Calculated results with some random noise added

approximate HSE06 run on o-HfO2 in Pca21, C_O substitution paired with Sr on the Hf site (remark: C_O–Sr_Hf(+4) has rearranged away from the named sites; C_O–Sr_Hf(+4) may not be converged) finished: transition level above valence band (+4/+1) = 2.87 eV